ML estimates for known or invented materials.

Calculations on Ti$_2$SiN$_4$ (space group No. 11) (at 300 K) with ML-DFT-r2SCAN yield an isotopically pure lattice thermal conductivity of 17.3 W/(m K).

With ML-DFT-r2SCAN, we obtain for YGa2CN3Cl3 (space group C2/c) (at 300 K) an isotopically pure lattice thermal conductivity of 1.49 W/(m K).

Calculations on Gd$_2$Fe$_2$S$_3$O$_{12}$ (space group No. 1) (at 300 K) with ML-DFT-r2SCAN yield an isotopically pure lattice thermal conductivity of 1.43 W/(m K).

With ML-DFT-r2SCAN, we obtain for Cs$_2$MgS$_2$ (space group No. 55) (at 300 K) an isotopically pure lattice thermal conductivity of 0.81 W/(m K).